Calculated results with some random noise added

diamond cubic silicon, defect pair of an interstitial nickel atom and a substitutional arsenic atom by approximate HSE06 => binding energy (positive if they attract) (As_Si(+1) + Ni_i(0) → As_Si–Ni_i(+1)) 0.01 eV
alpha-quartz SiO2 [P3221], Ge on Si's site next to interstitial Na by approximate HSE06 (remark: the host may rearrange around Ge_Si–Na_i(-1); the host may rearrange around Na_i(-1)) => binding energy (positive if they attract) (Ge_Si(0) + Na_i(-1) → Ge_Si–Na_i(-1)) 2.85 eV
monoclinic hafnia [P21/c, No. 14], defect pair of a native oxygen interstitial and titanium substituting for hafnium by approximate HSE06 => binding energy (positive if they attract) (Ti_Hf(0) + O_i(+2) → Ti_Hf–O_i(+2)) 0.68 eV
beta-Ga2O3 [C2/m], Al on Ga's site next to Fe on Ga's site by approximate HSE06 => binding energy (positive if they attract) (Al_Ga(0) + Fe_Ga(+1) → Al_Ga–Fe_Ga(+1)) -0.15 eV
alpha-gallium nitride, defect pair of iron substituting for gallium and beryllium substituting for gallium by approximate HSE06 => binding energy (positive if they attract) (Be_Ga(-1) + Fe_Ga(-1) → Be_Ga–Fe_Ga(-2)) -0.5 eV